compound  symmetry  case  theory  formation energy [eV]
Li2V2SeS3  P3m1  neutral V vacancy, V-rich  ML-DFT-r2SCAN  3.61
NaCHN4·H2O  Pmma  neutral N vacancy, N-rich limit  ML-DFT-r2SCAN  1.51
Mg2AlTlSe4  P-3m1  neutral Se vacancy, Se-rich limit  ML-DFT-HSE06  2.92
Zn4Si8O17(BO3)2  P1  neutral O vacancy, O-rich  ML-DFT-HSE06  4.77
MgZnBi  F-43m  neutral Zn vacancy, Zn-rich limit  ML-DFT-r2SCAN  -0.59
Hf5Ge3  P63/mcm  neutral Ge vacancy, Ge-rich  ML-DFT-r2SCAN  4.00
InZr2Te6  C2/m  neutral Zr vacancy, Zr-rich limit  ML-DFT-r2SCAN  4.66
BaMn2(VO4)2  R-3  neutral Mn vacancy, Mn-rich  ML-r²SCAN+U  4.60